Values estimated by a neural network for possibly hypothetical materials.

1. La4C2S(10-14) slab (R-3m): an ML model of the study of adsorption in HSE06+D4 (starting from r2SCAN+rVV10's structures) ΔE_H* (HSE06+D4) -1.0 eV
2. IrN2S2O8F6 (C2/m): ML-HSE estimated band gap Eg 1.8 eV
3. Ca2BeH2F4 (I-42m): ML-r²SCAN hole effective mass mh* 2.2 m_e
4. GaN(000-1) contacted by TiSb: ML-r2SCAN with HSE06 band edges (remark: this method failed a lab check) barrier height ΦBn 0.2 eV
5. BaYMg4(110) slab (F-43m): ML-r²SCAN E_surf 0.7 J m⁻²
6. Rb3CeFe4B2As3O27 (R3): ML-r2SCAN+U and HSE06 electronic contribution to the dielectric constant 3.6
7. H-terminated diamond(111) contacted by ScIn3: ML-r2SCAN with HSE06 band edges (remark: this method failed a lab check) barrier height ΦBn 4.7 eV
8. lutetium niobate (C2/c), point defect Mo_Nb: ML-HSE (remark: further charges may be stable) acceptor level (0/−) above Ev 4.2 eV